Estimates for ideal, clean interfaces

ML-estimated r²SCAN+rVV10 gives a film of ZrW2 (110) (Fd-3m) on MgAu (100) (Pm-3m) a work of separation of 3.49 J/m².
ML-estimated r²SCAN+rVV10 gives the interface between Ir (111) and Mo-ended A15-structured Mo3Si (001) (remark: this method has passed no lab check, and failed one on pairs that react) a work of separation of 4.31 J/m².
ML-estimated r²SCAN+rVV10 predicts that a film of Nb3Pt (111) (Pm-3n) on NdPO4 (001) (P21/c) (remark: this method failed a lab check: work of separation) has a work of separation of 1.87 J/m².
ML-estimated r²SCAN+rVV10 gives a film of Zn (0001) (P63/mmc) on LaCuOSe (101) (P4/nmm) (remark: this method failed a lab check: work of separation) a work of separation of 0.78 J/m².
ML-estimated r²SCAN+rVV10 gives I4/mcm Hf2Si(101) on I-42m Cu2ZnGeSe4(101) (remark: this method failed a lab check: work of separation) a work of separation of 2.72 J/m².
ML-estimated r²SCAN+rVV10 predicts that a film of Ru (10-10) (P63/mmc) on BeTe (110) (F-43m) (remark: this method failed a lab check: work of separation) has a work of separation of 2.04 J/m².
ML-estimated r²SCAN+rVV10 predicts that Fd-3m LiZn(100) on I-42d CdSnAs2(100) (remark: this method failed a lab check: work of separation) has a work of separation of 1.41 J/m².
ML-estimated r²SCAN+rVV10 predicts that a film of LiPd (10-10) (P-6m2) on Gd2BiO2 (001) (I4/mmm) has a work of separation of 2.69 J/m².
ML-estimated r²SCAN+rVV10 gives the interface between Cu (111) and Pd-ended delafossite-structured PdCoO2 (0001) (remark: this method has passed no lab check, and failed one on pairs that react) a work of separation of 4.21 J/m².
ML-estimated r²SCAN+rVV10 gives a film of SrSn (010) (Cmcm) on AlN (10-10) (P63mc) (remark: this method failed a lab check: work of separation) a work of separation of 1.55 J/m².
ML-estimated r²SCAN+rVV10 predicts that a film of Hf5Al3N (0001) (P63/mcm) on SnSe (100) (Pnma) (remark: this method failed a lab check: work of separation) has a work of separation of 1.95 J/m².
ML-estimated r²SCAN+rVV10 gives a film of ZrN (100) (Fm-3m) on ZrSiO4 (110) (I41/amd) (remark: this method failed a lab check: work of separation) a work of separation of 1.05 J/m².